formula; functional; ΔG_seg (bulk → GB) [eV]
Be in Mo at 900 K; ML-r2SCAN; -1.31
Zn in hcp Co at 650 K; ML-r2SCAN; -0.13
Mn in Ta at 450 K; ML-r2SCAN; -0.71
Au alloyed with Br (T = 500 K); ML-r2SCAN; -0.59
Ru alloyed with N (T = 600 K); ML-r2SCAN; -1.14
Pt alloyed with Nb (T = 800 K); ML-r2SCAN; -0.05
Ru alloyed with Au (T = 750 K); ML-r2SCAN; -0.69
Co alloyed with La (T = 550 K); ML-r2SCAN; -1.98
As impurity in HCP Co at T = 400 K; ML-r2SCAN; -0.53
Al alloyed with F (T = 550 K); ML-r2SCAN; -0.76
Pd alloyed with Cd (T = 500 K); ML-r2SCAN; -0.15
Ru alloyed with Br (T = 850 K); ML-r2SCAN; -1.54
Rh alloyed with C (T = 850 K); ML-r2SCAN; -0.72
Re in Ni at 600 K; ML-r2SCAN; -0.15
Ta alloyed with Ca (T = 800 K); ML-r2SCAN; -1.16
W alloyed with Tc (T = 800 K); ML-r2SCAN; -0.59
Sn impurity in HCP Co at T = 500 K; ML-r2SCAN; -0.57
Sb in Ta at 450 K; ML-r2SCAN; -0.75
Ni alloyed with Tc (T = 600 K); ML-r2SCAN; -0.22
W alloyed with Bi (T = 650 K); ML-r2SCAN; -2.33
Pd alloyed with Co (T = 650 K); ML-r2SCAN; -0.17
Al alloyed with Tc (T = 500 K); ML-r2SCAN; -0.28
Ru alloyed with Na (T = 600 K); ML-r2SCAN; -0.94
Be in Pd at 600 K; ML-r2SCAN; -0.53